Estimated by a model fitted to DFT

Within ML-predicted r2SCAN+rVV10, tetragonal Ga2AsP(100) [zincblende (110)] with a cubic Pd3Sn(110) overlayer (remark: this method failed a lab check: work of separation) is found to have a work of separation W_sep of 2.23 J m-2.
rhombohedral Ga2O3(0001) with a cubic Na2Se(111) overlayer was studied in ML-predicted r2SCAN+rVV10, where its work of separation W_sep equals 1.75 J m-2.
cubic Pd3Sn(100) with a hexagonal MgB2(10-10) overlayer was studied in ML-predicted r2SCAN+rVV10, where its work of separation W_sep equals 3.7 J m-2.
hexagonal LaGa2(10-11) with a cubic NiAl(110) overlayer was studied in ML-predicted r2SCAN+rVV10, where its work of separation W_sep equals 2.2 J m-2.
Within ML-predicted r2SCAN+rVV10, TaN(11-20) (P-62m) with a body-centered cubic V(100) overlayer is found to have a work of separation W_sep of 5.27 J m-2.
rhombohedral Sb2Te2Se(0001) with a cubic CuI(111)B overlayer was studied in ML-predicted r2SCAN+rVV10, where its work of separation W_sep equals 0.27 J m-2.
orthorhombic Zn2SnO4(001) [spinel (100)] with a FeB-type TiB(001) overlayer was studied in ML-predicted r2SCAN+rVV10 (remark: this method failed a lab check: work of separation), where its work of separation W_sep equals 3.24 J m-2.
Within ML-predicted r2SCAN+rVV10, R-3m MoB2(01-12) on R-3m NiCl2(0001) (remark: this method failed a lab check: work of separation) is found to have a work of separation W_sep of 0.68 J m-2.
Within ML-predicted r2SCAN+rVV10, high-temperature BaSiO3(001) with a hexagonal SrPd5(0001) overlayer (remark: this method failed a lab check: work of separation) is found to have a work of separation W_sep of 0.97 J m-2.
Nowotny–Juza LiZnN(100) with a t-HfO2(001) overlayer was studied in ML-predicted r2SCAN+rVV10, where its work of separation W_sep equals 0.92 J m-2.
Within ML-predicted r2SCAN+rVV10, cubic Ge(111) with a bct In(110) overlayer (remark: this method failed a lab check: work of separation) is found to have a work of separation W_sep of 1.5 J m-2.
orthorhombic CsO(011) with a B2 HoHg(110) overlayer was studied in ML-predicted r2SCAN+rVV10 (remark: this method failed a lab check: work of separation), where its work of separation W_sep equals 0.62 J m-2.
tetragonal ZnP2(001) with a cubic NbC(100) overlayer was studied in ML-predicted r2SCAN+rVV10 (remark: this method failed a lab check: work of separation), where its work of separation W_sep equals 0.89 J m-2.
a K(110) coating on V-terminated A15-type V3Si(001) was studied in ML-predicted r2SCAN+rVV10 (remark: this method has passed no lab check, and failed one on pairs that react), where its work of separation W_sep equals 0.91 J m-2.
wurtzite-stannite Cu2CdSiS4(010) with a β-Co(100) overlayer was studied in ML-predicted r2SCAN+rVV10 (remark: this method failed a lab check: work of separation), where its work of separation W_sep equals 1.55 J m-2.
Within ML-predicted r2SCAN+rVV10, monoclinic NbTe2(20-1) with a tetragonal CuMnAs(100) overlayer is found to have a work of separation W_sep of 1.02 J m-2.
Cmcm BaPd(010) on P-6m2 MoC(11-20) was studied in ML-predicted r2SCAN+rVV10, where its work of separation W_sep equals 1.41 J m-2.
cubic Co3O4(100) with a rhombohedral CuAlO2(01-12) overlayer was studied in ML-predicted r2SCAN+rVV10, where its work of separation W_sep equals 1.76 J m-2.
cubic Rb2S(111) with a tetragonal BaTiO3(100) overlayer was studied in ML-predicted r2SCAN+rVV10, where its work of separation W_sep equals 0.49 J m-2.
Within ML-predicted r2SCAN+rVV10, cubic Ir(100) with a rutile-type RuO2(110) overlayer is found to have a work of separation W_sep of 2.63 J m-2.
cubic Ta3Al2C(110) with a cubic Sr3SnO(110) overlayer was studied in ML-predicted r2SCAN+rVV10, where its work of separation W_sep equals 1.74 J m-2.
tetragonal KrF2(112) with a tetragonal Bi2O2Se(112) overlayer was studied in ML-predicted r2SCAN+rVV10, where its work of separation W_sep equals 1.56 J m-2.
Within ML-predicted r2SCAN+rVV10, Pbcn MgTe2O5(001) on Fm-3m K2S(110) is found to have a work of separation W_sep of 0.83 J m-2.
CaCu5-type ThIr5(11-21) with an orthorhombic Hf3AlN(010) overlayer was studied in ML-predicted r2SCAN+rVV10, where its work of separation W_sep equals 5.48 J m-2.